Approximate values from a learned model for known or invented materials (not calculations).

We ran ML-r2SCAN+rVV10 with HSE06 band edges on monolayer MoSSe (S side down) on Ti(10-11) (remark: this method failed a lab check) and found that its n-type barrier height is 0.98 eV. When the 1L-ZrS₂/PdBi₂ interface is calculated with ML-r2SCAN+rVV10 with HSE06 band edges (remark: this method failed a lab check), the n-type barrier height is 0.28 eV. When the 1L-α-In₂Se₃ (octahedral In down)/Fe (110) interface is calculated with ML-r2SCAN+rVV10 with HSE06 band edges (remark: this method failed a lab check), the n-type barrier height is 0.01 eV. When the 1L-PbI₂/ZrC (100) interface is calculated with ML-r2SCAN+rVV10 with HSE06 band edges (remark: this method failed a lab check), the n-type barrier height is -0.33 eV. When the 1L-MoSSe (S side down)/Sc (0001) interface is calculated with ML-r2SCAN+rVV10 with HSE06 band edges (remark: this method failed a lab check), the n-type barrier height is 0.64 eV. When the 1L-SnS₂/Al (110) interface is calculated with ML-r2SCAN+rVV10 with HSE06 band edges (remark: this method failed a lab check), the n-type barrier height is 0.89 eV. We ran ML-r2SCAN+rVV10 with HSE06 band edges on the 1L-ZrNCl/Tl (0001) interface (remark: this method failed a lab check) and found that its n-type barrier height is 0.10 eV. When the 1L-phosphorene/NbSe₂ interface is calculated with ML-r2SCAN+rVV10 with HSE06 band edges (remark: this method failed a lab check), the n-type barrier height is 1.33 eV. We ran ML-r2SCAN+rVV10 with HSE06 band edges on the 1L-PdS₂/Tl (101̄0) interface (remark: this method failed a lab check) and found that its n-type barrier height is 0.43 eV. We ran ML-r2SCAN+rVV10 with HSE06 band edges on monolayer HfS2 on PtTe (remark: this method failed a lab check) and found that its n-type barrier height is 0.28 eV. When the 1L-arsenene/V (110) interface is calculated with ML-r2SCAN+rVV10 with HSE06 band edges (remark: this method failed a lab check), the n-type barrier height is 0.92 eV. We ran ML-r2SCAN+rVV10 with HSE06 band edges on the 1L-SnSe₂/Fe (110) interface (remark: this method failed a lab check) and found that its n-type barrier height is 0.38 eV. When monolayer SnSe2 on Cu3Au(111) is calculated with ML-r2SCAN+rVV10 with HSE06 band edges (remark: this method failed a lab check), the n-type barrier height is 0.00 eV. We ran ML-r2SCAN+rVV10 with HSE06 band edges on the 1L-α-In₂Se₃ (tetrahedral In down)/NbS₂ interface (remark: this method failed a lab check) and found that its n-type barrier height is 1.38 eV. When the 1L-arsenene/TiC (100) interface is calculated with ML-r2SCAN+rVV10 with HSE06 band edges (remark: this method failed a lab check), the n-type barrier height is 0.71 eV. We ran ML-r2SCAN+rVV10 with HSE06 band edges on the 1L-ZrS₃/Pd (110) interface (remark: this method failed a lab check) and found that its n-type barrier height is 0.47 eV. When the 1L-ZrS₂/1T-TaS₂ interface is calculated with ML-r2SCAN+rVV10 with HSE06 band edges (remark: this method failed a lab check), the n-type barrier height is 0.35 eV. We ran ML-r2SCAN+rVV10 with HSE06 band edges on monolayer PbI2 on Pt3Sn(111) (remark: this method failed a lab check) and found that its n-type barrier height is 0.56 eV. When the 1L-PtS₂/PdBi₂ interface is calculated with ML-r2SCAN+rVV10 with HSE06 band edges (remark: this method failed a lab check), the n-type barrier height is 0.61 eV. When monolayer GeS on RuO2(110) is calculated with ML-r2SCAN+rVV10 with HSE06 band edges (remark: this method failed a lab check), the n-type barrier height is 1.50 eV. When the 1L-ZrS₃/Rh (111) interface is calculated with ML-r2SCAN+rVV10 with HSE06 band edges (remark: this method failed a lab check), the n-type barrier height is 0.34 eV. When monolayer ZrNCl on TaS2 is calculated with ML-r2SCAN+rVV10 with HSE06 band edges (remark: this method failed a lab check), the n-type barrier height is 1.51 eV. When monolayer SnS on NiTe2 is calculated with ML-r2SCAN+rVV10 with HSE06 band edges (remark: this method failed a lab check), the n-type barrier height is 1.24 eV. When the 1L-MoSe₂/Pt (100) interface is calculated with ML-r2SCAN+rVV10 with HSE06 band edges (remark: this method failed a lab check), the n-type barrier height is 0.99 eV. We ran ML-r2SCAN+rVV10 with HSE06 band edges on the 1L-ZrSe₂/Tl (0001) interface (remark: this method failed a lab check) and found that its n-type barrier height is 0.21 eV. When the 1L-ZrSe₃/Pd (100) interface is calculated with ML-r2SCAN+rVV10 with HSE06 band edges (remark: this method failed a lab check), the n-type barrier height is 0.33 eV. When the 1L-PdSe₂/Pd (100) interface is calculated with ML-r2SCAN+rVV10 with HSE06 band edges (remark: this method failed a lab check), the n-type barrier height is 0.98 eV. When the 1L-α-In₂Se₃ (tetrahedral In down)/VSe₂ interface is calculated with ML-r2SCAN+rVV10 with HSE06 band edges (remark: this method failed a lab check), the n-type barrier height is 1.12 eV. When the 1L-GeS/In (001) interface is calculated with ML-r2SCAN+rVV10 with HSE06 band edges (remark: this method failed a lab check), the n-type barrier height is 0.85 eV. We ran ML-r2SCAN+rVV10 with HSE06 band edges on the 1L-α-In₂Se₃ (octahedral In down)/Sn (100) interface (remark: this method failed a lab check) and found that its n-type barrier height is -0.46 eV. When the 1L-BiOI/NbC (100) interface is calculated with ML-r2SCAN+rVV10 with HSE06 band edges (remark: this method failed a lab check), the n-type barrier height is -0.58 eV. When monolayer WSSe (S side down) on Pd(110) is calculated with ML-r2SCAN+rVV10 with HSE06 band edges (remark: this method failed a lab check), the n-type barrier height is 0.89 eV.